Values estimated by a neural network for known or invented materials (not simulated directly)

ML-r2SCAN+rVV10 run on Pm-3n W(100) on R-3m GeSb2Te4(0001) finished: shortest distance across = 2.71 Å
ML-r2SCAN+rVV10 run on film of orthorhombic MgTe2O5(001) on hexagonal AgAlO2(10-10) finished: shortest distance across = 2.25 Å
ML-r2SCAN+rVV10 run on film of hexagonal Zr(10-11) on cubic CdSe(110), fit 2 finished: shortest distance across = 2.65 Å
ML-r2SCAN+rVV10 run on film of hexagonal Sr(10-11) on tetragonal LuPO4(110) finished: shortest distance across = 2.47 Å
ML-r2SCAN+rVV10 run on I4/mcm W5Si3(100) on Fm-3m Ag(111) finished: shortest distance across = 2.56 Å
ML-r2SCAN+rVV10 run on film of orthorhombic V2B3(010) on hexagonal Al5C3N(0001) finished: shortest distance across = 2.14 Å
ML-r2SCAN+rVV10 run on film of tetragonal SrWO4(112) on orthorhombic SrCO3(001) finished: shortest distance across = 2.39 Å
ML-r2SCAN+rVV10 run on film of tetragonal CaHI(001) on TiO2(110) [P42/mnm], fit 2 finished: shortest distance across = 3.21 Å